Machine-learning estimates for known or invented materials (not calculations).

When the (30-1) Au<sub>4</sub>Mg<sub>4</sub>Cu<sub>8</sub>AsTe<sub>15</sub> surface (Cm) is calculated with ML-r2SCAN, the E<sub>surf</sub> is 0.33 J/m^2.
We ran ML-r2SCAN on the (10-10) surface of CeTiGe3 (P63/mmc) and found that its E<sub>surf</sub> is 1.21 J/m^2.
When the (001) SnCuLaTe surface (P4/nmm) is calculated with ML-PBEsol, the E<sub>surf</sub> is 0.53 J/m^2.
When the (10-11) Sc<sub>4</sub>SbTe<sub>3</sub> surface (R-3m) is calculated with ML-r2SCAN+rVV10, the E<sub>surf</sub> is 0.91 J/m^2.
When the (118) surface of Ca2Pt7RhP3 (I-4m2) is calculated with ML-r2SCAN, the E<sub>surf</sub> is 1.36 J/m^2.
We ran ML-PBEsol on the (40-1) GaIn<sub>4</sub>S<sub>8</sub> surface (Cm) and found that its E<sub>surf</sub> is 0.17 J/m^2.
We ran ML-r2SCAN on the (114) NaBCl<sub>4</sub> surface (I-42m) and found that its E<sub>surf</sub> is 0.07 J/m^2.
When the (110) surface of MgCd3S4 (Pmn21) is calculated with ML-r2SCAN, the E<sub>surf</sub> is 0.45 J/m^2.
When the (22-1) SnSrAsP surface (Cc) is calculated with ML-r2SCAN, the E<sub>surf</sub> is 0.60 J/m^2.
We ran ML-r2SCAN on the (120) AsLa<sub>8</sub>Cd<sub>7</sub>O<sub>16</sub> surface (C2/m) and found that its E<sub>surf</sub> is 0.58 J/m^2.
When the (001) Cu<sub>6</sub>BaP<sub>2</sub> surface (P4/mmm) is calculated with ML-PBEsol, the E<sub>surf</sub> is 0.74 J/m^2.
We ran ML-r2SCAN+rVV10 on the (001) TaMo<sub>2</sub> surface (I4/mmm) and found that its E<sub>surf</sub> is 3.61 J/m^2.